Predictions of a model fitted to DFT for materials that may not exist (not first-principles results)

We ran ML-r2SCAN meta-GGA on hexagonal Ta2Sr5O9Cl2 in P6_3/mmc and found that its bulk modulus is 64 GPa.
When rhombohedral RuMgF6 in R-3 is calculated with ML-r2SCAN meta-GGA, the bulk modulus is 28.6 GPa.
We ran ML-r2SCAN meta-GGA on Hf5Zr10Pd6Pt4 in P-6m2 and found that its bulk modulus is 145 GPa.
We ran ML-r2SCAN+D4 on tetragonal MoMg2S4 in I-42m and found that its bulk modulus is 32.7 GPa.